# Machine-learning estimates for real and hypothetical materials

Crystal & Symmetry & Theory & Remark & Highest-frequency Γ mode without LO–TO splitting [cm⁻¹] \\
\hline
Hf3Si4 & Immm & ML-r²SCAN & without LO-TO splitting & 437 \\
Sr$_{3}$Ba$_{2}$H$_{5}$I$_{5}$O$_{5}$ & #9 & ML-r²SCAN & without LO-TO splitting & 3576 \\
calcium selenite (CaSeO$_{3}$) & #4 & ML-r²SCAN+rVV10 & without LO-TO splitting & 857 \\
HgLi$_{2}$GeSe$_{4}$ & #121 & ML-r²SCAN & without LO-TO splitting & 352 \\
CuCoO$_{5}$P & #4 & ML-r²SCAN & without LO-TO splitting & 1101 \\
ordered Cs$_{0.125}$K$_{0.875}$I & #39 & ML-r²SCAN & without LO-TO splitting & 130 \\
dilead oxycarbonate (Pb$_{2}$O(CO$_{3}$)) & #19 & ML-r²SCAN & without LO-TO splitting & 1458 \\
TiKOI$_{3}$ & #40 & ML-r²SCANh & without LO-TO splitting & 660 \\
Y3RhO6 & Cmc21 & ML-r²SCAN & without LO-TO splitting & 634 \\
Lu2SnO4 & R-3 & ML-r²SCAN+U & without LO-TO splitting & 634 \\
Cs27K18S15N5 & P-1 & ML-r²SCAN & without LO-TO splitting & 359 \\
BeGa2S4 & I-4 & ML-r²SCANh & without LO-TO splitting & 540 \\